{"compound": "Rb2Mg2O3", "space_group": "C2/m", "method": "ML-r2SCAN", "valence band DOS mass [m0]": 7}
{"compound": "orthorhombic Mg3Ge5S3O6", "space_group": "Cmcm, no. 63", "method": "ML-r²SCAN+rVV10", "valence band DOS mass [m0]": 2.7}
{"compound": "triclinic ordered KCd0.5Hg0.5InS2O6", "space_group": "P-1, no. 2", "method": "ML-r2SCAN", "valence band DOS mass [m0]": 5}
{"compound": "monoclinic cerium tantalate", "space_group": "C2/c, no. 15", "method": "ML-r²SCAN+U", "valence band DOS mass [m0]": 20}
{"compound": "RbCsAs2O4", "space_group": "C2", "method": "ML-r²SCAN+rVV10", "valence band DOS mass [m0]": 5}
{"compound": "trigonal Ba3Ti2VO9", "space_group": "P-3m1, no. 164", "method": "ML-r²SCAN+U", "valence band DOS mass [m0]": 5}
{"compound": "Zn(OH)Br", "space_group": "P63mc", "method": "ML-r2SCAN", "valence band DOS mass [m0]": 3.7}
{"compound": "orthorhombic rubidium tetrathiotungstate", "space_group": "Pmma, no. 51", "method": "ML-r²SCAN+rVV10", "valence band DOS mass [m0]": 2.3}
{"compound": "Cd5Se9S6", "space_group": "I-4m2", "method": "ML-r²SCAN+rVV10", "valence band DOS mass [m0]": 3.7}
{"compound": "Cs2HfI4Br2", "space_group": "Imm2", "method": "ML-r²SCAN+rVV10", "valence band DOS mass [m0]": 1.6}
{"compound": "monoclinic C5H3BrN2Al", "space_group": "P21/c, no. 14", "method": "ML-r²SCAN+rVV10", "valence band DOS mass [m0]": 8}
{"compound": "trigonal B8H10Br2", "space_group": "P-3m1, no. 164", "method": "ML-r²SCAN+rVV10", "valence band DOS mass [m0]": 6}
{"compound": "rhombohedral CuAl4O8", "space_group": "R-3m, no. 166", "method": "ML-r²SCAN+U", "valence band DOS mass [m0]": 6}
{"compound": "orthorhombic Al2SeF4", "space_group": "Cmmm, no. 65", "method": "ML-r²SCAN+rVV10", "valence band DOS mass [m0]": 3.2}
{"compound": "triclinic C14H12NaN2O10", "space_group": "P-1, no. 2", "method": "ML-r²SCAN+rVV10", "valence band DOS mass [m0]": 10}
{"compound": "monoclinic ordered Ba0.1Sr0.2Ca0.7Se", "space_group": "P2, no. 3", "method": "ML-r²SCAN+rVV10", "valence band DOS mass [m0]": 1.1}
{"compound": "PuAs2O6F2", "space_group": "C2/m", "method": "ML-r²SCAN+rVV10", "valence band DOS mass [m0]": 6}
{"compound": "TaMn2Zn2Co6Rh3S16", "space_group": "Pmna", "method": "ML-r2SCAN", "valence band DOS mass [m0]": 2.9}
{"compound": "tetragonal ordered Fr3Cs1.5Rb0.5PuF9", "space_group": "P4bm, no. 100", "method": "ML-r2SCAN", "valence band DOS mass [m0]": 19}
{"compound": "triclinic C26H26Cu2N8O8", "space_group": "P-1, no. 2", "method": "ML-r²SCAN+rVV10", "valence band DOS mass [m0]": 12}
{"compound": "monoclinic K2TlVCl6", "space_group": "C2/m, no. 12", "method": "ML-r²SCAN+U+rVV10", "valence band DOS mass [m0]": 5}
{"compound": "orthorhombic Be2Fe7Ge12N8O14", "space_group": "Pna21, no. 33", "method": "ML-r2SCAN", "valence band DOS mass [m0]": 9}
{"compound": "CdAc2O4", "space_group": "Fd-3m", "method": "ML-r2SCAN", "valence band DOS mass [m0]": 7}
{"compound": "monoclinic Ag2Ge(BO3)2", "space_group": "C2/m, no. 12", "method": "ML-r2SCAN", "valence band DOS mass [m0]": 5}